ML estimates for materials that may not exist:

Q: What does ML-hybrid DFT (HSE06) give for N on Te's site in SnTe [Ama2] (remark: further charges may be stable)?
A: The acceptor level (0/−) below E_c is 0.40 eV.

Q: What does ML-hybrid DFT (HSE06) give for antisite As on the Se sublattice (As_Se) in AgAl3As2Se2 [R3m] (remark: further charges may be stable)?
A: The acceptor level (0/−) below E_c is 1.12 eV.

Task: estimate the ML-r2SCAN+rVV10 with HSE06 band edges result for substitutional Li on the Cd site (Li_Cd) in CdSe [F-43m] (remark: further charges may be stable).
Answer: acceptor level (0/−) below E_c 1.45 eV

Task: estimate the ML-r2SCAN with HSE06 band edges result for a P self-interstitial (P_i) in YPO4 [I4_1/a] (remark: further charges may be stable).
Answer: acceptor level (0/−) below E_c 3.07 eV

Q: What does ML-r2SCAN with HSE06 band edges give for a F self-interstitial (F_i) in LaTeF [P6_3/mmc] (remark: further charges may be stable)?
A: The acceptor level (0/−) below E_c is 1.16 eV.

Q: What does ML-r2SCAN with HSE06 band edges give for substitutional Pb on the O site (Pb_O) in Ba3(AsO4)2 [R-3m] (remark: further charges may be stable)?
A: The acceptor level (0/−) below E_c is 1.96 eV.

Task: estimate the ML-hybrid DFT (HSE06) result for substitutional Sn on the Bi site (Sn_Bi) in SrBi2B4O10 [P2_1/c] (remark: further charges may be stable).
Answer: acceptor level (0/−) below E_c 2.36 eV

Q: What does ML-r2SCAN+rVV10 with HSE06 band edges give for substitutional Ni on the Cu site (Ni_Cu) in CuC2N3 [Cmcm] (remark: further charges may be stable)?
A: The acceptor level (0/−) below E_c is 0.51 eV.

Task: estimate the ML-hybrid DFT (HSE06) result for Au on Ga's site in GaAl3As4 [P-43m] (remark: further charges may be stable).
Answer: acceptor level (0/−) below E_c 1.35 eV

Task: estimate the ML-r2SCAN with HSE06 band edges result for substitutional Cr on the Sn site (Cr_Sn) in ZnSnO3 [R3c] (remark: further charges may be stable).
Answer: acceptor level (0/−) below E_c 1.31 eV

Q: What does ML-DD-RSH-CAM give for N on O's site in NaPbB5O9 [P21/c] (remark: further charges may be stable)?
A: The acceptor level (0/−) below E_c is 4.86 eV.

Q: What does ML-r2SCAN with HSE06 band edges give for substitutional Ti on the Mg site (Ti_Mg) in MgSeO4 [Cmcm] (remark: further charges may be stable)?
A: The acceptor level (0/−) below E_c is 0.74 eV.